Estimates for ideal, clean interfaces

ML-estimated r²SCAN+rVV10 gives the ScSi(010) (Cmcm)/TiH2(101) (I4/mmm) interface a work of separation of 1.68 J/m².
ML-estimated r²SCAN+rVV10 predicts that the SrSn(010) (Cmcm)/LiPd(0001) (P-6m2) interface has a work of separation of 1.74 J/m².
ML-estimated r²SCAN+rVV10 gives the MoSi2(110) (I4/mmm)/MoO3(100) (Pnma) interface (remark: this method failed a lab check: work of separation) a work of separation of 1.54 J/m².
ML-estimated r²SCAN+rVV10 predicts that the PtTe(0001) (R-3m)/As2Te3(100) (C2/m) interface (remark: this method failed a lab check: work of separation) has a work of separation of 0.28 J/m².
ML-estimated r²SCAN+rVV10 gives Fd-3m Ge(110) on Fd-3m Si(100) a work of separation of 2.4 J/m².
ML-estimated r²SCAN+rVV10 predicts that the YCuS2(100) (Pnma)/SrZrO3(010) (Pnma) interface has a work of separation of 1.15 J/m².
ML-estimated r²SCAN+rVV10 predicts that the W(110) (Im-3m)/GaSb(100) (F-43m) interface (remark: this method failed a lab check: work of separation) has a work of separation of 2.73 J/m².
ML-estimated r²SCAN+rVV10 gives the Dy(0001) (P6_3/mmc)/GaGeTe(0001) (R-3m) interface (remark: this method failed a lab check: work of separation) a work of separation of 1.51 J/m².